Approximate values: calculated results with some random noise added.

Our approximate DFT-r2SCAN estimate of the minimum energy found with respect to the nearest pair for charge 0 and defect–defect distance 3.92 Å for F replacing O complexed with Y replacing Hf in m-hafnium dioxide is 0.46 eV.
Going by approximate DFT-HSE06, the Eb (> 0 is attractive) for S_Ge^•• + F_i′ -> (S_Ge-F_i)^• for S on a lattice site complexed with F in an interstitial position in germanium should be about 1.05 eV.
For sample 1 of the contact of amorphous Zr0.50Si0.50 on silicon with Si replaced by B at plane 3, site 3 (4 Si neighbours), the E_seg (bulk → site) expected from approximate r2SCAN (VASP, relaxed) is about 0.0 eV.
We consider the Sb-on-As substitutional defect at the interface of AlAs on (001)-oriented GaAs (1.56×10¹⁴ cm⁻²), for which the approximate DFT-HSE06 band offset shift (AlAs − GaAs) is about 0.01 eV.
The short answer is that the approximate DFT-HSE06 metastable E(+4/+3) - E_VBM for a vacancy of O next to a vacancy of O in alpha-Al2O3 (R-3c) is about 3.22 eV.
For Ag migration by the vacancy mechanism in Ir (Fm-3m, fcc, on Ir's site, paired with a vacancy of Ir), the formation energy of a vacancy expected from approximate DFT-r2SCAN is 1.77 eV.
Applied to a substitutional In impurity (Ge or Si site) at the Si0.5Ge0.5-on-Si(001) interface (0.84×10¹⁴ cm⁻²) (remark: the alloy is an ordered stand-in), approximate DFT-r2SCAN gives the interfacial segregation energy relative to bulk Si0.5Ge0.5 as about 0.06 eV.
System: Ti on Hf's site next to a vacancy of O in monoclinic HfO2 (P21/c); functional: approximate DFT-HSE06; E(-1/-2) - E_VBM: 5.30 eV.
For Ti replacing Hf complexed with Y replacing Zr in HZO (Pc, ordered mixed crystal), the E(0/-1) - E_VBM expected from approximate DFT-HSE06 is 0.84 eV.
The approximate r2SCAN+rVV10 with HSE06 band edges number for the Ev(AlSb) - Ev(BaO2) of aluminum antimonide (100) [F-43m] grown on barium peroxide (001) [I4/mmm] is 1.52 eV.
Modelling the a-HfO2–Sr3Ta interface (remark: a learned potential made the glass) with approximate DFT-r2SCAN, one finds that the unrelaxed work of separation is 2.5 J m-2.
Property: E(0/-1) - E_VBM; system: C replacing Si complexed with Ge replacing Si in beta-silicon nitride (P63/m); approximate PBE0 value: 4.59 eV.
System: C replacing O complexed with P replacing Si in alpha-quartz silicon dioxide (remark: the host may rearrange around C_O–P_Si(+3); C_O–P_Si(+3) may not be converged); functional: approximate DFT-HSE06; E_CBM - E(+3/+1): about 7.00 eV.
As for Bi_As or Bi_P at the In0.5Ga0.5P/GaAs(001) interface (0.78×10¹⁴ cm⁻²), the interfacial segregation energy relative to bulk In0.5Ga0.5P with approximate DFT-r2SCAN comes out at -0.10 eV.
For a system consisting of strontium monogermanide/diamond (100) (remark: this method failed its lab check), the approximate r2SCAN with HSE06 band edges hole Schottky barrier is 1.33 eV.
For the electron Schottky barrier for LaZn/zinc oxide (0001) (remark: this method failed its lab check), the approximate r2SCAN with HSE06 band edges value is -0.78 eV.
Q: What is the approximate DFT-HSE06 Eb (> 0 is attractive) for neutral pair from neutral constituents for Mg on In's site next to Sn on In's site in zinc-blende InP (F-43m)? A: about 1.57 eV.
